Machine-learning estimates for known or invented materials:

We ran ML-r2SCAN on Sc3Mn8Al (R3m) and found that its predicted bandgap energy is 0.00 eV. When RhSbSe (No. 29) is calculated with ML-r2SCAN, the hole eff. mass is 0.47 m₀. We ran ML-r2SCAN+rVV10 on BiO2 (No. 14) and found that its formation enthalpy is -1.11 eV/atom. We ran ML-r2SCAN on tetragonal MgMoO6Sr2 and found that its high-frequency dielectric constant ε∞ (r2SCAN) is 4.44. When Mo (100)/ML Bi2Te3 is calculated with ML-r2SCAN+rVV10, the ideal work of separation (unrelaxed) is 3.90 J/m2. When the (111) surface of HgIn2Ir (No. 136) is calculated with ML-RPBE, the adsorption energy of atomic hydrogen at the GGA-RPBE level is -0.43 eV. We ran an ML model of the study of adsorption in HSE06 (starting from r2SCAN+rVV10's structures) on the (112) surface of Ga2MgRu4Sn (No. 123) and found that its hybrid-DFT (HSE06) adsorption energy for *S is -2.22 eV. We ran ML-r2SCAN, quasi-harmonic to first order on YP2N4 (Cmcm) and found that its average linear CTE at 300 K (r2SCAN) is 5.7 ×10⁻⁶ K⁻¹. We ran ML-r2SCAN+D3 on amorphous Se18Sb29Te53 (remark: a learned potential made the glass) and found that its form. energy is -0.02 eV/atom. When the (110) surface of MgCl2 (P42/mnm) is calculated with ML-r2SCAN, the ionization potential is 8.17 eV. We ran ML-HSE06 on melt-quenched amorphous silicon titanium scandium oxide (Sc/(Si+Ti+Sc) = 0.06, Ti/(Si+Ti+Sc) = 0.05) (remark: a learned potential made the glass) and found that its predicted band gap (tail states included) is 5.39 eV. When O6PtSr3Zn (No. 167) is calculated with ML-r2SCAN, the hole eff. mass is 2.65 m₀. When Li12O19W3 (No. 9) (at 300 K) is calculated with ML-r2SCAN+U, the kL (no isotope scattering) is 1.98 W/(m K). We ran ML-r2SCAN on PbPdY (No. 186) and found that its predicted bandgap energy is 0.00 eV. When GaPb2TaO8 (I-4) is calculated with ML-HSE06, the predicted bandgap energy is 1.93 eV. When Re(0001) on SnO2(101) (rutile structure) is calculated with ML-r2SCAN+rVV10 with HSE06 band edges, the n-type barrier height is -0.03 eV.